compound; symmetry; system; method; remark; E(-1/0) - E_VBM [eV]
Hg1 Se1; #154; antisite Hg on the Se sublattice (HgSe); ML-r2SCAN+rVV10 with HSE06 band edges; further charges may be stable; 1.30
B2 S3; #148; antisite S on the B sublattice (SB); ML-DD-RSH-CAM; further charges may be stable; 1.96
Lu2 Se3; #166; Ag incorporated on the Lu sublattice (AgLu); ML-HSE06; further charges may be stable; 0.30
Au2 F8 Zn1; #14; Li incorporated on the Zn sublattice (LiZn); ML-r2SCAN with HSE06 band edges; further charges may be stable; 1.36
Al8 Hg6 Pb1 Te20; #82; Te vacancy (VTe); ML-HSE06; further charges may be stable; 0.87
Sb2Se3; C2/m; As on Se's site; ML-r2SCAN+rVV10 with HSE06 band edges; further charges may be stable; 0.00
CuBSe2; I-42d; N on Se's site; ML-r2SCAN with HSE06 band edges; further charges may be stable; 0.05
N2 O1 Ti1 Zn2; #36; Ni incorporated on the Zn sublattice (NiZn); ML-r2SCAN with HSE06 band edges; further charges may be stable; 2.74
Ca3 Ge2 Sr1; #26; Li incorporated on the Sr sublattice (LiSr); ML-HSE06; further charges may be stable; 0.00
AgInSe2; I-42d; In on Se's site; ML-r2SCAN+rVV10 with HSE06 band edges; further charges may be stable; 1.07
BeSiAsP; I212121; O on As's site; ML-r2SCAN with HSE06 band edges; further charges may be stable; 1.20
Al1 Be1 Rh1 Se4; #74; Be vacancy (VBe); ML-r2SCAN with HSE06 band edges; further charges may be stable; 0.32
N3 Sr2 Ta1; #15; C incorporated on the N sublattice (CN); ML-r2SCAN with HSE06 band edges; further charges may be stable; 1.26
B2 Ba2 Mg1 O6; #166; K incorporated on the Ba sublattice (KBa); ML-r2SCAN with HSE06 band edges; further charges may be stable; 0.92
O3 Si1 Sr1; #62; Si self-interstitial (Si(i)); ML-r2SCAN with HSE06 band edges; further charges may be stable; 4.96
As1 Ba2 Mg1 P1; #36; P vacancy (VP); ML-HSE06; further charges may be stable; 1.76
Li2GeO3; Cmc21; Al on Ge's site; ML-HSE06; further charges may be stable; 1.60
N2 Pt1; #205; C incorporated on the N sublattice (CN); ML-r2SCAN with HSE06 band edges; further charges may be stable; 0.11
F6 Sn1 Zn1; #148; F self-interstitial (F(i)); ML-HSE06; further charges may be stable; 2.29
CsAgF4; I4/mcm; Cd on Ag's site; ML-r2SCAN with HSE06 band edges; further charges may be stable; 2.60
Ba8HfZr7O24; I4/mmm; interstitial O; ML-r2SCAN+rVV10 with HSE06 band edges; further charges may be stable; 2.17
Cu2 Ga1 In1 S4; #82; Fe incorporated on the In sublattice (FeIn); ML-DD-RSH-CAM; further charges may be stable; 1.19
Sb1 Sc1 Se3; #160; Mg incorporated on the Sc sublattice (MgSc); ML-HSE06; further charges may be stable; 0.00
Al7 B1 N8; #8; antisite N on the Al sublattice (NAl); ML-r2SCAN with HSE06 band edges; further charges may be stable; 2.83